Estimates, from a fitted model

ML-estimated bandgap [electron volts]:
Ba2.7Sr0.3HoLa3O9 = 4.93
Sn0.78Ge0.22O = 1.52
LaSeI = 2.93
Cu6S4.4PBrSe0.6 = 2.08
InNdS3 = 1.64
ScTlCu2Se4 = 1.01
Ba2Ca0.98O6Sr0.02W = 3.60
ordered K0.5Li1.5Se (space group C2/m) = 3.58
Au1.18Zn0.747P0.083As0.99 = 0.77
AgScGeS4 = 2.09
Na2Zn0.05Cd0.95Ge2Se6 = 2.35
Ba2PrGaTe5 = 1.10
AgGa0.24In0.76Se2 = 1.39
Na2AgSi3 = 1.16
Ta6VP3O25 = 3.68
Li0.49Cu1.51ZnSnS4 = 1.64
Lu2CdO4 = 4.03
PrSbS2O = 1.39
Mg3Ge(SbSe4)2 = 1.38
In0.69Ga0.31As (space group F-43m) = 0.57
NaSe0.4S0.6 = 1.81
ZnO0.97F0.03 = 3.33
Cs2Zn2S3O12 = 6.37
Co2P3Br = 0.69